Machine-learning estimates, not calculations

At the ML-estimated r²SCAN+rVV10 level, Pnma SrZrO3(010) on Fm-3m Rb2O(111) shows a work of interfacial separation of 1.32 J/m2.

According to ML-estimated r²SCAN+rVV10, Hf2S (0001) on top of tetragonal YSi2 (001) has a work of interfacial separation of 3.79 J/m2.

According to ML-estimated r²SCAN+rVV10, Ti5Si4 (101) on top of LaSn3 (110) has a work of interfacial separation of 2.33 J/m2.

According to ML-estimated r²SCAN+rVV10, Sn (110) on top of Xe (111) (remark: this method failed a lab check: work of separation) has a work of interfacial separation of 0.18 J/m2.

At the ML-estimated r²SCAN+rVV10 level, P4/nmm TaMoN(001) on Cmmm BiTi8O7(010) shows a work of interfacial separation of 1.93 J/m2.

According to ML-estimated r²SCAN+rVV10, HgF2 (110) on top of GaAs (110) has a work of interfacial separation of 2.02 J/m2.

At the ML-estimated r²SCAN+rVV10 level, Au (110) on top of Cu3VSe4 (110) (remark: this method failed a lab check: work of separation) shows a work of interfacial separation of 1.15 J/m2.

At the ML-estimated r²SCAN+rVV10 level, Pbam Bi2Al4O9(100) on Aem2 Bi2TeO5(100) shows a work of interfacial separation of 0.2 J/m2.

At the ML-estimated r²SCAN+rVV10 level, Mo (110) on top of orthorhombic BaTiO3 (010) (remark: this method failed a lab check: work of separation) shows a work of interfacial separation of 1.78 J/m2.

At the ML-estimated r²SCAN+rVV10 level, KErS2 (0001) on top of Si (100) shows a work of interfacial separation of 0.36 J/m2.

At the ML-estimated r²SCAN+rVV10 level, Au (110) on top of ZnGeAs2 (101) (remark: this method failed a lab check: work of separation) shows a work of interfacial separation of 1.37 J/m2.

According to ML-estimated r²SCAN+rVV10, Mo2N (101) on top of Er2O2Se (0001) (remark: this method failed a lab check: work of separation) has a work of interfacial separation of 2.26 J/m2.

According to ML-estimated r²SCAN+rVV10, RbBr (110) on top of ZnCN2 (110) has a work of interfacial separation of 0.38 J/m2.

At the ML-estimated r²SCAN+rVV10 level, TmIn3 (111) on top of SrMg2Sb2 (0001) (remark: this method failed a lab check: work of separation) shows a work of interfacial separation of 0.94 J/m2.

According to ML-estimated r²SCAN+rVV10, BaAg5 (10-10) on top of CuGaTe2 (103) (remark: this method failed a lab check: work of separation) has a work of interfacial separation of 1.38 J/m2.

At the ML-estimated r²SCAN+rVV10 level, P6/mmm TiB2(10-11) on Fm-3m Rh(111) shows a work of interfacial separation of 4.72 J/m2.

According to ML-estimated r²SCAN+rVV10, BiF3 (010) on top of ScPO4 (100) has a work of interfacial separation of 0.66 J/m2.

According to ML-estimated r²SCAN+rVV10, TmAu (110) on top of TlAgTe (001) (remark: this method failed a lab check: work of separation) has a work of interfacial separation of 1.56 J/m2.

At the ML-estimated r²SCAN+rVV10 level, YB12 (111) on top of Pt2Si3 (0001) shows a work of interfacial separation of 2.99 J/m2.

According to ML-estimated r²SCAN+rVV10, I4/m Ti5Te4(110) on P63/mmc TiSe(10-10) has a work of interfacial separation of 0.35 J/m2.

According to ML-estimated r²SCAN+rVV10, Pm (0001) on top of TaNi2 (110) has a work of interfacial separation of 3.4 J/m2.

According to ML-estimated r²SCAN+rVV10, P3121 GaAsO4(0001) on P63/mmc Zr2N2S(0001) has a work of interfacial separation of 1.71 J/m2.

At the ML-estimated r²SCAN+rVV10 level, IrO2 (100) on top of perovskite CaSnO3 (100) (remark: this method failed a lab check: work of separation) shows a work of interfacial separation of 2.73 J/m2.

At the ML-estimated r²SCAN+rVV10 level, Na (111) on top of HfMo2 (111) shows a work of interfacial separation of 1.62 J/m2.